Approximate values: calculated results with some random noise added.

Approximate r2SCAN meta-GGA puts the transition level above valence band (-1/-2) for fluorine on the oxygen site adjacent to a vacant silicon site in α-quartz O2Si at 3.66 eV.
The approximate PBE0 value of the transition level above valence band (+1/0) for calcium on the lanthanum site adjacent to strontium on the lanthanum site in rhombohedral AlLaO3 is 0.10 eV.
Question: For C on N's site next to P on N's site in wurtzite GaN (P63mc), what is the transition level above valence band (+1/0) in approximate r2SCAN meta-GGA? Answer: 0.3 eV.
Checked the approximate r2SCAN meta-GGA transition level above valence band (+4/+2) for calcium on the hafnium site adjacent to sulfur on the oxygen site in m-HfO2 (remark: Ca_Hf–S_O(+4) may not be converged) and got about 0.12 eV.
The approximate HSE06 hybrid DFT transition level above valence band (+1/0) for a vacancy of N next to a vacancy of Si in beta-Si3N4 (P63/m) is about 0.7 eV.
System: beryllium on the indium site in bixbyite In2O3 (Ia-3, no. 206) (remark: the host may rearrange around Be_In(+1)); functional: approximate HSE06 hybrid DFT; transition level above valence band (+1/0): about 0.7 eV.
